ML estimates for known or invented materials (not calculations):

compound & space group & theory & Debye temp. [K] \\
\hline
hexagonal Pt1 W5 & No. 189 & ML-r2SCAN & 372 \\